Estimates from a network trained on simulations (not calculations).

ML-r2SCAN+rVV10 with HSE06 band edges run on ordered In0.875Al0.125P in F-43m, #216, point defect Sn_In, in the growth that favours it most (remark: further charges may be stable) finished: formation energy (E_F = E_g/2) = -0.08 eV
ML-DFT (PBEsol) run on Zn2IrBa in P63/mcm, #193 finished: ΔH_f = -0.25 eV/atom
ML-DFT (r2SCAN) run on Sc3Ru2Pd in P4/mmm finished: B_0 = 141 GPa
ML-r2SCAN+rVV10 run on P8H16C16SeS3O4 in P21/c, #14 finished: effective mass (holes) = 6.5 mₑ
ML-r2SCAN with HSE06 band edges run on ZnMg2Se2S in Cmc21, #36, point defect In_Zn (remark: further charges may be stable) finished: E(0/+1) - E_VBM = 3.02 eV
ML-HSE06 with spin–orbit coupling run on In0.4375Ga0.5625As/In0.125Al0.375Ga0.5As0.625Sb0.375, coherently strained to (001)-oriented In0.1875Ga0.8125Sb (remark: this method failed a lab check) finished: conduction band offset E_c(second layer) − E_c(first layer) = 0.62 eV
ML-DD-RSH-CAM run on Y3LaO6 in Pbcn, #60, point defect Mg_La (remark: further charges may be stable) finished: E(0/+1) - E_VBM = 1.64 eV
ML-r2SCAN with HSE06 band edges run on Zr2Ga/Si(111) metal-semiconductor junction (remark: this method failed a lab check) finished: φ_Bn = 0.32 eV
ML-hybrid DFT (HSE06) run on V2Mg6O9 in P-31c, #163 finished: ΔH_f = -2.79 eV/atom
ML-DFT (r2SCAN) run on Rh3Mg on amorphous SiO2 (remark: a learned potential made the glass) finished: work per unit area to separate the interface without relaxation = 1.26 J/m^2
ML-r2SCAN+U, with PBEsol+U's ε∞ run on Au2Zn2O3 in C2/c, #15 finished: static k value = 11.9
ML-r2SCAN+U and HSE06 run on W2CoF9 in Aea2, #41 finished: static k value = 5.33